Surrogate-model predictions

gallium nitride, (Y(Ga)–Ta(Ga)) defect complex; estimated HSE06 hybrid DFT; pairing energy (isolated defects minus complex) for (Ta(Ga)-Y(Ga))^{•} formed from Ta(Ga)^{•} + Y(Ga)^{×}: 0.24 eV